According to ML-DFT (r2SCAN), the WRh3/O-terminated diamond (001) interface has a specific interfacial energy of -0.22 J/m².

At the ML-DFT (r2SCAN) level, ScY3Te6 (Pbca) shows an effective mass of electrons of 0.88 m₀.

At the ML-DFT (r2SCAN) level, amorphous Zr–Mo–Ni alloy (51 at.% Zr, 39 at.% Mo and 10 at.% Ni) (remark: a learned potential made the glass) shows an energy of formation of 0.09 eV per atom.

According to ML-DFT (PBEsol), Hf7UNi3B7W14 (Cmcm, No. 63) has a shear elastic modulus of 138 GPa.

At the ML-r2SCAN+rVV10 level, amorphous yttrium tantalum zirconium oxide (Ta/(Y+Ta+Zr) = 0.08, Zr/(Y+Ta+Zr) = 0.07) (remark: a learned potential made the glass) shows an energy of formation of -3.76 eV per atom.

At the ML-DFT (r2SCAN) level, an isolated Cu solute atom in Ni (P63/mmc, No. 194) shows a solution energy referenced to the solute's elemental chemical potential of 0.14 eV.

According to ML-r2SCAN+rVV10, the (110) K2BeSiO4 surface (I-42m, No. 121) has an ionization energy of 3.70 eV.

At the ML-DFT (r2SCAN) level, C13H19NO2 (P-1, No. 2) (remark: without LO-TO splitting) shows a highest-frequency Γ mode without LO–TO splitting of 3157 1/cm.